Estimates for ideal, clean interfaces

[estimated r2SCAN+rVV10] R3m CsGeI3(11-20) on P41212 SiO2(100): work of separation = 1.36 J m-2
[estimated r2SCAN+rVV10] P4/nmm WO3(001) on P63mc GaN(10-10): work of separation = 0.83 J m-2
[estimated r2SCAN+rVV10] Mn2Au(001)/Mo3B2(110) interface: work of separation = 4.81 J m-2
[estimated r2SCAN+rVV10] TaP(001)/PtO2(010) interface (remark: this method failed a lab check: work of separation): work of separation = 5.64 J m-2
[estimated r2SCAN+rVV10] GeO2(0001) (quartz type) covered by Al(111) (remark: this method failed a lab check: a work of adhesion's change between two substrates): work of separation = 0.32 J m-2
[estimated r2SCAN+rVV10] TbZn(100)/orthorhombic BiVO4(010) interface (remark: this method failed a lab check: work of separation): work of separation = 3.2 J m-2
[estimated r2SCAN+rVV10] Ta2C(0001)/NdGaO3(110) interface (remark: this method failed a lab check: work of separation): work of separation = 2.55 J m-2
[estimated r2SCAN+rVV10] Sb2Te(0001)/Nb(100) interface: work of separation = 2.82 J m-2
[estimated r2SCAN+rVV10] FeB-type ZrSi(111) covered by CuAu(101) (remark: this method has passed no lab check, and failed one on pairs that react): work of separation = 2.57 J m-2
[estimated r2SCAN+rVV10] Al4C3(0001)/Se(10-10) interface: work of separation = 0.46 J m-2
[estimated r2SCAN+rVV10] HfSiO4(100)/KAs(010) interface: work of separation = 0.55 J m-2
[estimated r2SCAN+rVV10] P63/mcm Zr5Al3C(10-10) on Pbcn FeAl3Si2(001): work of separation = 2.94 J m-2